# Learned estimates of DFT results (not simulated directly)

compound & functional & remark & conduction band offset (CBO, Hf$_{2}$Nb$_{2}$O$_{9}$ relative to InGaP$_{2}$) [eV] \\
\hline
amorphous Hf2Nb2O9 on InGaP2 & ML-r2SCAN with hybrid band edges & a learned potential made the glass; this method failed a lab check & 1.02 \\